Machine-learning estimates (not calculations):

When V4AgC2S in I-42d is calculated with ML-r2SCAN, the ħω_p is 2.46 eV.

When Ti2CS2 in No. 164 is calculated with ML-r2SCAN, from the Fermi surface, the mean plasma frequency is 2.52 eV.

When PdTe2Bi in No. 74 is calculated with ML-r2SCAN, the ħω_p is 4.76 eV.

We ran ML-r2SCAN on Hg6Ag2O7F4 in No. 38 and found that its ħω_p is 1.46 eV.

When ZnHf2 in No. 139 is calculated with ML-r2SCAN, the ħω_p is 4.17 eV.

When Rh4Pd2In9Zr9 in No. 119 is calculated with ML-r2SCAN, the ħω_p is 1.80 eV.

We ran ML-r2SCAN on Sc2CoRh9 in P4/mmm and found that its ħω_p is 4.29 eV.

When Bi2ScSe4 in No. 147 is calculated with ML-r2SCAN+D4, from the Fermi surface, the mean plasma frequency is 2.05 eV.

We ran ML-r2SCAN on Os4Ag2ErSr5 in No. 123 and found that its ħω_p is 3.23 eV.

When OsMn6Tc in No. 1 is calculated with ML-r2SCAN, the ħω_p is 2.08 eV.

We ran ML-r2SCAN on Ca2TiSn2Ge2Ru2 in No. 146 and found that its intraband plasma energy at the r2SCAN level is 2.15 eV.

When GaLa2Sb in No. 63 is calculated with ML-r2SCAN+rVV10, the ħω_p is 1.86 eV.

We ran ML-r2SCAN+rVV10 on BiY2As in No. 57 and found that its ħω_p is 1.68 eV.

We ran ML-r2SCAN on Ga5Rh4Nb in No. 166 and found that its ħω_p is 4.11 eV.

We ran ML-r2SCAN on Al2Ca2Si in No. 15 and found that its ħω_p is 2.57 eV.

When Zr3P in No. 63 is calculated with ML-r2SCAN, the ħω_p is 2.53 eV.

We ran ML-r2SCAN on PdSmSi3 in No. 107 and found that its ħω_p is 4.76 eV.

We ran ML-r2SCAN on Sn3ZnNb5 in No. 193 and found that its ħω_p is 2.56 eV.

We ran ML-r2SCAN on IrYb2C4 in No. 72 and found that its ħω_p is 1.45 eV.

We ran ML-r2SCAN on PtRh4V5 in No. 123 and found that its ħω_p is 4.97 eV.

When SnAlPd4Y2 in No. 164 is calculated with ML-r2SCAN, the intraband plasma energy at the r2SCAN level is 5.16 eV.

When Ir3Au2 in No. 139 is calculated with ML-r2SCAN, from the Fermi surface, the mean plasma frequency is 6.14 eV.

When ZnGaAl14 in Amm2 is calculated with ML-r2SCAN, the ħω_p is 9.54 eV.

When Rh2BiC2 in No. 11 is calculated with ML-r2SCAN, the ħω_p is 3.67 eV.

When WPd2Te6 in No. 162 is calculated with ML-r2SCAN, the ħω_p is 2.77 eV.

We ran ML-r2SCAN+rVV10, from the Fermi surface on HfGe2 in P63mc and found that its mean plasma frequency is 4.40 eV.

We ran ML-r2SCAN on RuRh2Y4 in No. 12 and found that its ħω_p is 3.15 eV.

We ran ML-r2SCAN on Ni5Er12C15 in No. 189 and found that its ħω_p is 2.08 eV.

When Ga2YCa in No. 38 is calculated with ML-r2SCAN, the ħω_p is 2.91 eV.

We ran ML-r2SCAN on Pd8ScTe2 in No. 71 and found that its ħω_p is 3.30 eV.

We ran ML-r2SCAN on InPt2Ca in No. 166 and found that its ħω_p is 5.33 eV.

When PbSn4Co3S6 in No. 12 is calculated with ML-r2SCAN+rVV10, the ħω_p is 1.49 eV.